Neural-network predictions for known or invented materials (not calculations)

compound  space group  theory  bulk modulus [GPa]
ZnIrGa  I212121  ML-r2SCAN  171
Nb3InBa4O12  Im-3m, cubic  ML-r2SCAN  165
As6CaTe2  P-62m  ML-r2SCAN  31
Os2LiK3OF10  P2_1/m, monoclinic  ML-r2SCAN+rVV10  33
CuUPrSe3  Cmc2_1, orthorhombic  ML-r2SCAN  68
PtSb2S4  P-3m1, trigonal  ML-r2SCAN+rVV10  30
Au4AgInZn16  Immm, orthorhombic  ML-r2SCAN  92
Rb3Mg2Cl9  P63/mmc  ML-r2SCAN+U+rVV10  18
FeSmB  P4/nmm, tetragonal  ML-r2SCAN+rVV10  68
CeNaSe2  R-3m, rhombohedral  ML-r2SCAN+rVV10  38
MgCr5Ge2S12  Cm  ML-r2SCAN  56
Al2CuTe2Se2  C2, monoclinic  ML-r2SCAN+rVV10  40
Zn5N3  P-31m  ML-r2SCAN  108
Ti2TeAsIr2O12  P-31c  ML-r2SCAN  197
K3Mg3AgHgSb4  Cc  ML-r2SCAN  29
Rh2YbGe2  I4/mmm, tetragonal  ML-r2SCAN  128